Values estimated by a neural network for known or invented materials.

Q: What does ML-DFT-HSE06 give for Rb2(HF)(BF4)F (No. 1)?
A: The high-frequency dielectric constant is 1.86.

Q: What does ML-DFT-r2SCAN give for BaTe2 (I4122)?
A: The r2SCAN electronic dielectric constant is 7.73.

Task: estimate the ML-DFT-r2SCAN result for Sr6Al6Ga2SeO21 (No. 35).
Answer: high-frequency dielectric constant 3.10

Task: estimate the ML-r²SCAN+U and PBEsol+U result for NiTe2O6 (No. 9).
Answer: high-frequency dielectric constant 5.29

Q: What does ML-DFT-HSE06 give for Nd2As3P3O18 (No. 20)?
A: The high-frequency dielectric constant is 2.72.

Q: What does ML-DFT-r2SCAN give for Ba4Hf3O10 (Cmc21)?
A: The r2SCAN electronic dielectric constant is 4.06.

Q: What does ML-DFT-HSE06 give for Cu2CdSiTe3S (No. 8)?
A: The high-frequency dielectric constant is 8.3.

Task: estimate the ML-DFT-r2SCAN result for Cs2Cr3Hf4Si3O24 (P1).
Answer: high-frequency dielectric constant 3.19

Q: What does ML-r²SCAN+U and HSE06 give for SnN2O6 (No. 12)?
A: The high-frequency dielectric constant is 2.99.

Q: What does ML-DFT-r2SCAN give for BaV2GeO8 (P-3)?
A: The high-frequency dielectric constant is 3.58.

Task: estimate the ML-DFT-HSE06 result for CsFe(SeO4)2 (No. 164).
Answer: high-frequency dielectric constant 2.86

Task: estimate the ML-DFT-r2SCAN result for KPb5AlO12 (No. 12).
Answer: r2SCAN electronic dielectric constant 4.72

Task: estimate the ML-DFT-r2SCAN result for Gd2NiO4 (No. 58).
Answer: r2SCAN electronic dielectric constant 4.87

Task: estimate the ML-DFT-r2SCAN result for Li2In2GeS6 (No. 9).
Answer: r2SCAN electronic dielectric constant 4.78

Task: estimate the ML-DFT-HSE06 result for Be3GePN5 (C2).
Answer: high-frequency dielectric constant 4.55

Task: estimate the ML-DFT-HSE06 result for ordered Ba0.875Sr0.125TlF3 (No. 82).
Answer: high-frequency dielectric constant 2.83

Task: estimate the ML-DFT-HSE06 result for NaAgGeF6 (No. 163).
Answer: high-frequency dielectric constant 2.04

Task: estimate the ML-DFT-r2SCAN result for Cs6SrLaCo3O10 (No. 2).
Answer: high-frequency dielectric constant 3.92

Task: estimate the ML-DFT-r2SCAN result for CsP4N7 (No. 62).
Answer: high-frequency dielectric constant 4.00

Task: estimate the ML-DFT-r2SCAN result for Be6SbN3 (No. 206).
Answer: r2SCAN electronic dielectric constant 7.57

Task: estimate the ML-r²SCAN+U and HSE06 result for CsNiP3O9 (No. 59).
Answer: high-frequency dielectric constant 2.49

Task: estimate the ML-DFT-r2SCAN result for BiHfPaO6 (No. 163).
Answer: high-frequency dielectric constant 5.12

Task: estimate the ML-DFT-HSE06 result for SrGe2B2O8 (P-3m1).
Answer: high-frequency dielectric constant 2.82

Q: What does ML-DFT-HSE06 give for Ba2CuSi2O7 (P-421m)?
A: The high-frequency dielectric constant is 2.92.